Crystal; Space group; Case; Method; Remark; Result
MgSe4SiZn; Pnma, #62; temperature: 300; ML-DFT-r2SCAN; -; mean κ_lat at 300 K with no phonon–isotope scattering (r2SCAN phonon BTE) 3.18 W/mK
Ta13.1Mg10Si6.6Ti4.8O65.5 glass; -; -; an ML model of a learned potential; -; ρ 5.02 g cm⁻³
V3Ta on a-ZrO2; -; -; ML-DFT-r2SCAN; a learned potential made the glass; rigid work of separation 3.94 J m⁻²
LaAl3In3Se11 (lanthanum aluminum indium selenide); P61, #169; -; ML-DFT-r2SCAN; -; electronic dielectric constant 6.87
Mo3Fe on a-SiO2; -; -; ML-DFT-r2SCAN; "a learned potential made the glass; this method failed a lab check"; WF_eff 4.07 eV
intermetallic ScPt3; I4/mmm, #139; Pt–Sc exchange defect, charge: 0; ML-DFT-r2SCAN; -; total energy change on exchanging the positions of two nearby atoms 2.56 eV
K3O12Sc2V3; Cc, #9; -; ML-DFT-r2SCAN; -; electron effective mass 3.4 m_0
Pt3Si; I4/mcm; (211) surface; ML-DFT-r2SCAN; -; specific surface energy 1.68 J m⁻²
largely disordered Pt3Sr on a-Al2O3, with 7 interfacial O atoms per nm²; -; -; ML-DFT-r2SCAN; a learned potential made the glass; rigid work of separation 2.43 J m⁻²
intermetallic Sr2Al3 (101); Fdd2, #43; -; ML-DFT-r2SCAN; -; specific surface energy 0.70 J m⁻²
Ag3F2 (silver fluoride); R-3m, #166; -; ML-DFT-r2SCAN; -; shear modulus G 17.9 GPa
Sr4Si7SnO20; I212121; -; ML-r2SCANh; -; static dielectric constant ε0 8.8
Be4SbO7; F-43m; -; ML-DFT-r2SCAN; -; mean linear CTE at 300 K 4.1 10⁻⁶/K
CrNaP2S6; P21/c, #14; -; ML-DFT-HSE06; -; predicted E_gap 2.87 eV
C15H13ClN2O; P21; -; ML-r2SCAN+rVV10; -; formation enthalpy -0.08 eV per atom
SnS2; R-3m; Sb on Sn's site; ML-DFT-HSE06; further charges may be stable; (0/-1) charge transition level above the VBM 1.89 eV
Ag2KLi2Po2Sn3Te6; Cmm2, #35; -; ML-r2SCAN+rVV10; -; shear modulus G 13.7 GPa
gallium nitride/a-Si0.8La0.2O1.9 interface; -; -; ML-r2SCAN with hybrid band edges; "a learned potential made the glass; this method failed a lab check"; conduction band offset (barrier for electrons) 3.59 eV
CdSi2HgAs4; P21; -; ML-HSE06 with spin-orbit coupling where it matters, over all directions; -; electron effective mass 0.076 m_0
La4Y2O9; P21/c; -; ML-DFT-r2SCAN; without LO-TO splitting; highest phonon wavenumber at q = 0 (without LO–TO splitting) 621 1/cm
Bi3N7 glass (mass density 2.775 g cm⁻³); -; -; ML-r2SCAN+rVV10; a learned potential made the glass; modulus of elasticity in tension 114 GPa
gallium-silicon-arsenic-selenium-sulfur glass (7 at.% Ga, 6 at.% Si, 49 at.% As, 32 at.% Se and 6 at.% S); -; -; ML-r2SCAN+D3; a learned potential made the glass; predicted Eg (without band tails) 1.55 eV
titanium-tin-zinc glass (80 at.% Ti, 11 at.% Sn and 9 at.% Zn); -; -; ML-DFT-r2SCAN; a learned potential made the glass; ρ 5.19 g cm⁻³
ditantalum carbide (Ta2C); Pnma, #62; (301) surface; ML-DFT-r2SCAN; -; electron work function 4.20 eV